Rough figures, taken from calculations and perturbed at random.

The table lists the approximate r2SCAN (Ansatz, on VASP's structure, k points: 4) segregation energy relative to the bulk for silicon contacted by amorphous Mo₀.₃₃Si₀.₆₇ (sample 1) with As in place of Si at site 1 of plane 4 (4 neighboring Si atoms) as about -0.63 eV.
When S for Si in plane 2 (site 4, with 1 Co and 4 Si as neighbours) at a contact of amorphous Co0.50Si0.50 on Si, sample 2 is treated with approximate r2SCAN (VASP, relaxed, k points: 4), the segregation energy relative to the bulk is -1.6 eV.
Property: segregation energy relative to the bulk; system: Se for Si in the film (site 12, with 5 Ti and 3 Si as neighbours) at a contact of amorphous Ti0.50Si0.50 on Si, sample 24; approximate r2SCAN (VASP, relaxed) value: -0.99 eV.
Q: What is the approximate HSE06 (VASP, unrelaxed) segregation energy relative to the bulk for the Se-doped a-Ti₀.₃₃(Si,Ge)0.67/Si₀.₅Ge₀.₅ contact (sample 2, dopant on Ge site 3 in plane 1, next to 1 Ti, 2 Ge and 1 Si)? A: about -2.06 eV.
System: silicon contacted by amorphous Ti₀.₅₀Si₀.₅₀ (sample 26) with As in place of Si at site 4 of plane 4 (4 neighboring Si atoms); functional: approximate r2SCAN (Ansatz, unrelaxed, k points: 2); segregation energy relative to the bulk: about -0.09 eV.
At the approximate r2SCAN (VASP, relaxed) level, the segregation energy relative to the bulk for silicon contacted by amorphous Ti₀.₅₀Si₀.₅₀ (sample 17) with Sb in place of Si at site 1 of plane 4 (4 neighboring Si atoms) is -0.42 eV.
[approximate r2SCAN (VASP, unrelaxed, k points: 3)] The segregation energy relative to the bulk for the phosphorus dopant occupying silicon site 3 (surrounded by 4 Si) in atomic plane 5 of wide sample 4 of an amorphous Ti₀.₅₀(Si,Ge)0.50 contact to Si₀.₅Ge₀.₅ is about -0.2 eV.
Density functional theory with approximate r2SCAN (VASP, relaxed) puts the segregation energy relative to the bulk for P for Ge in the film (site 2, with 4 Ti, 1 Ge and 1 Si as neighbours) at a contact of amorphous Ti0.62(Si,Ge)0.38 on Si0.5Ge0.5, sample 2 at about -1.5 eV.
The segregation energy relative to the bulk obtained with approximate r2SCAN (VASP, unrelaxed, k points: 4, spin orbit: False) for Sb for Ge in the film (site 3, with 1 Ti and 3 Ge as neighbours) at a contact of amorphous Ti0.50(Si,Ge)0.50 on Si0.5Ge0.5, sample 11 is about -1.60 eV.
Next is silicon contacted by amorphous Ti₀.₅₀Si₀.₅₀ (sample 24) with In in place of Si at site 4 of plane 2 (4 neighboring Si atoms), where approximate r2SCAN (VASP, relaxed) puts the segregation energy relative to the bulk at about -0.7 eV.
Checked the approximate HSE06+SOC segregation energy relative to the bulk for a substitutional phosphorus impurity at the amorphous-Zr₀.₅₀Si₀.₅₀-on-Si contact (sample 2, atomic plane 2, Si site 2, first shell of 1 Zr and 4 Si) and got -0.7 eV.
For the Sn-doped a-Ni₀.₅₀(Si,Ge)0.50/Si₀.₅Ge₀.₅ contact (sample 2, dopant on Ge site 4 in plane 3, next to 4 Si), the segregation energy relative to the bulk at the approximate r2SCAN (VASP, relaxed) level of theory is about -0.2 eV.
Q: What is the approximate r2SCAN (Ansatz, unrelaxed, k points: 4) segregation energy relative to the bulk for B for Si in plane 3 (site 2, with 4 Si as neighbours) at a contact of amorphous Ti0.50Si0.50 on Si, sample 10? A: -0.5 eV.
For silicon contacted by amorphous Ni₀.₅₀Si₀.₅₀ (sample 4) with Al in place of Si at site 3 of plane 2 (4 neighboring Si atoms), the segregation energy relative to the bulk expected from approximate HSE06 (Ansatz, unrelaxed) is -0.16 eV.
